At the ML-r2SCAN level, La2CoSnO6 (P21/c) shows a G-modulus of 62 GPa.